cubic Pd(110)/TaN(11-20) [P-6m2] interface
functional: ML-r2SCAN+rVV10
remark: this method failed a lab check
work of separation: 4.54 J/m²

trigonal ScInCl$_3$ in P-3, No. 147
functional: ML-DFT-HSE06
estimated band gap: 1.71 eV

cubic PaOsSb (100) surface in F-43m, No. 216
functional: ML-DFT-r2SCAN
work function: 3.65 eV

monolayer MoSSe (Se side down) supported on graphite
functional: ML-r2SCAN+rVV10 with HSE06 band edges
remark: this method failed a lab check
electron barrier: 0.88 eV